A fitted model's guesses for possibly hypothetical materials

[ML-r²SCAN+rVV10 with HSE06 band edges] MgCO3(10−14) (calcite type) with a Nb(110) overlayer: Schottky barrier to the conduction band = 2.14 eV
[ML-r2SCAN] Cs2SO3 (#147): hole effective mass = 5.1 m_e
[ML-HSE06] SrLaMnBiO6 (#7): electronic contribution to the dielectric constant = 6.32
[ML-r²SCAN+rVV10 with HSE06 band edges] Ag5BiS4 (#59), Ag(S) defect (remark: further charges may be stable): E(0/+1) - E_VBM = 0.87 eV
[ML-r2SCAN] La5Ti2Al18Cu3Pt3 (#166): predicted band gap E_g = 0.00 eV
[ML-r2SCAN] LaAl2InN4 (I-42m), (102) surface: ionisation energy = 3.97 eV
[ML-r2SCAN] a-SiO2/a-HfO2 heterostructure with a ternary oxide interlayer of 50 cation% B and 50 cation% Nb at a cation sheet density of 3.6×10¹⁴ cm⁻² (remark: a learned potential made the glass; this method failed a lab check; the HfO2 is largely crystalline): ΔV_th = -0.192 V
[ML-HSE06 with spin–orbit coupling] junction between Si0.03125Ge0.96875 and Sn, coherently strained to (001)-oriented Si0.25Ge0.75 (remark: this method failed a lab check): hole barrier from Si0.03125Ge0.96875 into Sn = -0.12 eV
[ML-r2SCAN] Hf0.49Zr0.26Y0.25OxNy glass (N/(N+O) = 0.19) (remark: a learned potential made the glass): static dielectric constant = 22.4
[ML-r²SCAN+rVV10] Sc3InO6 (Pbca): E_f = -3.38 eV per atom
[ML-r2SCAN] Y10Ni3Rh (Imma), (114) surface: electron work function = 3.09 eV
[an ML model of the study of a defect (r²SCAN+rVV10, against HSE06's band edges)] TiS2 (titanium disulphide) (#166), Li(i) defect (remark: further charges may be stable): defect formation energy E_f (E_F at midgap, most favorable chemical potentials) = 0.03 eV
[an ML model of the study of a defect (r²SCAN, against HSE06's band edges)] BiNbO4 (bismuth orthoniobate) (#52), Cl(i) defect (remark: further charges may be stable): defect formation energy E_f (E_F at midgap, most favorable chemical potentials) = 3.35 eV
[ML-r²SCAN+rVV10 with HSE06 band edges] tetragonal IrO2(100) contact to cubic NaCl(100) (remark: this method failed a lab check): Schottky barrier to the conduction band = 2.99 eV
[ML-r2SCAN] ordered MgTe0.0625S0.9375 (#217): ε_elec from r2SCAN = 3.86
[ML-r²SCAN+D3] Se60Te20As11Ga9 glass (remark: a learned potential made the glass): E_form = -0.08 eV per atom
[ML-r2SCAN] Ta2NbIr (Fm-3m): plasma energy ħω_p = 3.82 eV
[ML-HSE06] MgGa3SnN5 (#160): predicted band gap E_g = 2.17 eV
[ML-RPBE] HfTe2 (hafnium(IV) telluride) (#165), (01-12) facet: RPBE adsorption energy of N = 0.53 eV
[ML-r2SCAN] Li6TeO6 (lithium orthotellurate) (#148) (remark: without LO-TO splitting): highest Γ-point phonon frequency = 737 cm^-1
[ML-HSE06] KCa3SmGe2Se6S2 (#8) (remark: 4f levels left out): predicted band gap E_g = 2.45 eV
[ML-r2SCAN] amorphous Mg75Co15W10 oxide (remark: a learned potential made the glass): static dielectric constant = 12.0
[ML-r²SCAN+rVV10 with HSE06 band edges] rhombohedral NaTlO2(10-14)/orthorhombic Cu2MgSiSe4(010): hole barrier from NaTlO2 into Cu2MgSiSe4 = -1.38 eV
[an ML model of a dielectric-dependent hybrid with spin–orbit coupling] junction between β-Al0.25Ga1.75O3 and β-Ga2O3, coherently strained to (010)-oriented β-Al0.5In0.5GaO3 (remark: this method failed a lab check): hole barrier from β-Al0.25Ga1.75O3 into β-Ga2O3 = 0.03 eV
[ML-r2SCAN] BaIn2Zn4(310) (#136): electron work function = 3.48 eV
[ML-r2SCAN] CsCdScO3 (#63), V(O)[0] defect, at the O-rich extreme: formation energy E_f = 3.75 eV
[an ML model of a dielectric-dependent hybrid with spin–orbit coupling] junction between CaSnO3 and La0.5Bi0.5ScO3, coherently strained to (001)-oriented BiAl0.75Ga0.25O3 (remark: this method failed a lab check): hole barrier from CaSnO3 into La0.5Bi0.5ScO3 = -1.81 eV
[ML-r2SCAN] RbTiO3 (#2): predicted band gap E_g = 3.36 eV
[ML-r²SCAN+rVV10] cubic CaSe(100)/cubic K2Pt(110) stack (remark: this method failed a lab check): work of separation per unit area = 0.52 J/m2
[ML-HSE06] MgO-SiO2-SrO glass (17 mol% SiO2 and 10 mol% SrO, balance MgO) (remark: a learned potential made the glass): predicted band gap including tail states = 4.74 eV
[ML-r2SCAN] LiSrCeS3(011) (#62): surface energy γ = 0.64 J/m2
[ML-r2SCAN] ordered Sr0.5Ca0.5La2Sn3Pt4 (#115): plasma energy ħω_p = 3.19 eV